trigonal GeO2(10-10)/cubic SiGe(110) heterojunction | ML-r2SCAN+rVV10 with HSE06 band edges | valence band step from SiGe to GeO2 -3.88 eV